Surrogate-model predictions for possibly hypothetical materials (not simulated directly).

When the (102) surface of C8H7N9O8 (P-1) is calculated with ML-r²SCAN+rVV10, the ionization energy is 6.72 eV. When tetragonal YRh₄As₄ (203) (P4₂/nmc) is calculated with ML-r2SCAN, the work function is 4.48 eV. We ran ML-r²SCAN+rVV10 with HSE06 band edges on a substitutional O impurity at the N site in monoclinic C₉H₅N₃ (P2₁/c) (remark: further charges may be stable) and found that its transition level above valence band (+1/0) is 1.16 eV. When amorphous Al₃₅.₄Hf₈.₃O₂₉.₃N₂₇ is calculated with ML-r²SCAN+rVV10 (remark: a learned potential made the glass), the density is 4.79 g/cm³.